Surrogate-model predictions

cubic TiTc (100)/hexagonal Er (0001) interface by ML-r²SCAN+rVV10 -> work of separation 4.14 J/m²
tetragonal IrO2 (100)/cubic ZnS (111)B interface by ML-r²SCAN+rVV10 (remark: this method failed a lab check: work of separation) -> work of separation 0.69 J/m²
cubic ScNi2 (100)/cubic InTe (100) interface by ML-r²SCAN+rVV10 -> work of separation 2.05 J/m²
cubic BaSnO3 (110)/tetragonal MnF2 (100) interface by ML-r²SCAN+rVV10 -> work of separation 1.51 J/m²
Pm-3m LaCd(111) on C2/c Ta2O5(100) by ML-r²SCAN+rVV10 (remark: this method failed a lab check: work of separation) -> work of separation 1.73 J/m²
cubic FeRh (111)/cubic FeNi3 (111) interface by ML-r²SCAN+rVV10 -> work of separation 4.24 J/m²
cubic GaP (111)B/cubic ZnS (111)A interface by ML-r²SCAN+rVV10 -> work of separation 2.26 J/m²
TaN (10-11) (P-6m2)/cubic Cu3VSe4 (110) interface by ML-r²SCAN+rVV10 (remark: this method failed a lab check: work of separation) -> work of separation 2.12 J/m²